Hf₂N₂S [Immm] / ML-r2SCAN shifted to the HSE06 gap / direct absorption onset at α = 1 μm⁻¹: 3.44 eV
thallium copper lithium chloride (TlCu₂LiCl₆) [R3] / ML-r2SCAN+rVV10 shifted to the HSE06 gap / direct absorption onset at α = 1 μm⁻¹: 1.65 eV
Ba3Y2MoO9 [P42cm] / ML-r2SCAN shifted to the HSE06 gap / direct absorption onset at α = 1 μm⁻¹: 3.39 eV
K3OCl [Pnma] / ML-r2SCAN+rVV10 shifted to the HSE06 gap / direct absorption onset at α = 1 μm⁻¹: 2.66 eV
C₁₁H₂₁MnPb₄Br₂ [C2/c] / ML-r2SCAN+rVV10 shifted to the HSE06 gap / direct absorption onset at α = 1 μm⁻¹: 2.73 eV
rubidium barium indium phosphide (RbBaInP₂) [C2/m] / ML-r2SCAN+rVV10 shifted to the HSE06 gap / direct absorption onset at α = 1 μm⁻¹: 1.49 eV
LaCuP₂H₂Se₉ [R3m] / ML-r2SCAN+rVV10 shifted to the HSE06 gap / direct absorption onset at α = 1 μm⁻¹: 2.03 eV
rubidium platinum oxide (Rb₃PtO₂) [Pnnm] / ML-r2SCAN+rVV10 shifted to the HSE06 gap / direct absorption onset at α = 1 μm⁻¹: 2.05 eV
Cd3ZnCl8 [R-3m] / ML-r2SCAN+rVV10 shifted to the HSE06 gap / direct absorption onset at α = 1 μm⁻¹: 5.35 eV
Ca2ZrO4 [Pbam] / ML-r2SCAN shifted to the HSE06 gap / direct absorption onset at α = 1 μm⁻¹: 5.79 eV
cesium rubidium cadmium antimonide (Cs₂Rb₂CdSb₂) [R3̄m] / ML-r2SCAN+rVV10 shifted to the HSE06 gap / direct absorption onset at α = 1 μm⁻¹: 1.95 eV
Cu₂InTeO₆ [P1̄] / ML-r2SCAN shifted to the HSE06 gap / direct absorption onset at α = 1 μm⁻¹: 1.71 eV